- AgSbF6 (silver hexafluoroantimonate) [C2/c], (310) facet: ML-r2SCAN ionization potential 8.1 eV
- CaNi2Fe(PO4)3 [Imma], vacancy-mediated Ca self-diffusion, ion charge: 2, path: the easiest: ML-r2SCAN+U on a learned potential's paths migration barrier 0.9 eV
- amorphous As27S69Se4: ML-r2SCAN+D3 (remark: a learned potential made the glass) formation energy 0.0 eV/atom
- Al0.375Ga0.625As0.9375P0.0625–SiSn (Sn fraction 0.0625) heterointerface, coherently strained to (001)-oriented Si0.0625Ge0.9375: ML-HSE06 with spin–orbit coupling (remark: this method failed a lab check) electron barrier from the first layer into the second -0.8 eV